A fitted model's guesses for real and hypothetical materials (not simulated directly)

- tetragonal Y2HfN2Se2 [I4/mmm]: ML-r²SCAN electron mass (along c) 1.82 m_e
- rhombohedral RbNa3(NO3)4 [R32]: ML-r²SCAN electron mass (along c) 5.1 m_e
- trigonal Rb2CaCdBr6 [P-3m1]: ML-r2SCAN+rVV10 electron mass (along c) 0.57 m_e
- hexagonal Li2MoN2 [P6_3/mmc]: ML-r²SCAN electron mass (along c) 1.25 m_e
- tetragonal CoHfS3 [I-4]: ML-r2SCAN+rVV10 electron mass (along c) 1.43 m_e
- trigonal Rb3DyV2O8 [P-3m1]: ML-r²SCAN electron mass (along c) 3.2 m_e
- orthorhombic LiGeSi3As4 [Pbam]: ML-r2SCAN+rVV10 electron mass (along c) 0.34 m_e
- orthorhombic Ta3Be4ZnInO14 [Pnma]: ML-r²SCAN electron mass (along c) 1.68 m_e